Surrogate-model predictions

At the ML-r2SCAN level, interstitial Se atoms [0] in zircon, ZrSiO4 shows a migration barrier of 0.35 eV.
At the estimated r2SCAN level, Nb(i)^+2 in LiTaO3 (R3c) (rhombohedral) shows a migration barrier of 2.17 eV.
According to estimated r2SCAN, Sn substituting Si and migrating via a Si vacancy, q = -2 in SiC (F-43m) (3C) has a migration barrier of 3.71 eV.
At the ML-r2SCAN level, interstitial Sb in the +1 charge state in zinc-blende ZnTe shows a migration enthalpy of 0.6 eV.